These calculated values have been blurred a little, so none is exact

Calculations on the C_Ga-P_N pair in wurtzite GaN with approximate HSE06 (remark: C_Ga–P_N(+1) can rearrange into a lower defect; C_Ga–P_N can rearrange into a lower defect) yield a binding energy evaluated at the conduction band's bottom of 1.61 eV. With approximate HSE06, we obtain for the first-neighbour pair formed by Si at a site normally held by Zr and the Ge_Zr substitutional defect in monoclinic ZrO2 (P21/c) a binding energy (positive if they attract) (Ge_Zr(0) + Si_Zr(+1) → Ge_Zr–Si_Zr(+1)) of 0.12 eV. Calculations on the first-neighbour pair formed by one C atom in place of a host Al atom and C occupying one Al site in corundum (Al2O3) with approximate HSE06 yield a binding energy of the pair in charge state -2 of 4.28 eV.